ML estimates for real and hypothetical materials (not calculations):

We ran ML-DFT (r2SCAN) on CaBi2NpO8 in Cmmm, #65 and found that its formation enthalpy is -2.09 eV atom⁻¹.
We ran ML-DFT (r2SCAN) on LaIrPtGe2 in P-42m, #111 and found that its formation enthalpy is -0.91 eV atom⁻¹.
We ran ML-DFT (r2SCAN) on Y2Pt4InP3 in Pmc21 and found that its formation enthalpy is -1.06 eV atom⁻¹.
We ran ML-DFT (r2SCAN) on Y3AgSn2 in Pnma, #62 and found that its formation enthalpy is -0.72 eV atom⁻¹.